ML-HSE06 predicts that RaCd2V2O8 (I41/acd) has a predicted VBM–CBM gap of 4.58 eV. ML-HSE06 predicts that Ba3Co2Te6 (R-3c) has a predicted VBM–CBM gap of 0.33 eV. ML-HSE06 gives Sr2Zr2Sb2OF2 (I4/mmm) a predicted VBM–CBM gap of 0.00 eV. ML-HSE06 predicts that MnCrRh6S8 (P31m) has a predicted VBM–CBM gap of 0.00 eV. ML-DD-r2SCANH with spin-orbit coupling gives Fr7CsLi4Nb4Se16 (Fddd) a predicted VBM–CBM gap of 3.39 eV. ML-DD-r2SCANH gives MgHfN2 (Ama2) a predicted VBM–CBM gap of 2.46 eV. ML-HSE06 predicts that C7H5KOS (C2/c) has a predicted VBM–CBM gap of 3.51 eV. ML-HSE06 predicts that NaDyNiMoO6 (P21) (remark: 4f levels left out) has a predicted VBM–CBM gap of 3.54 eV. ML-HSE06 predicts that Y3InSiTe7 (P63) has a predicted VBM–CBM gap of 1.12 eV. ML-HSE06 predicts that Fe2NbTe6 (C2/m) has a predicted VBM–CBM gap of 0.00 eV. ML-HSE06 gives MnYSbO6 (P-31c) a predicted VBM–CBM gap of 4.15 eV. ML-HSE06 gives Rb2Ag2ZrPo4 (P4_2/mcm) a predicted VBM–CBM gap of 1.66 eV. ML-HSE06 gives Na2SrCeNF11 (P-1) a predicted VBM–CBM gap of 3.37 eV. ML-HSE06 gives Mg12Si2BiMoTe16 (I-42m) a predicted VBM–CBM gap of 0.89 eV. ML-HSE06 predicts that Hf5Ge2H9C4N10O6 (P-1) has a predicted VBM–CBM gap of 2.84 eV. ML-HSE06 gives Sr2HfZrSi2O10 (P2/c) a predicted VBM–CBM gap of 6.33 eV.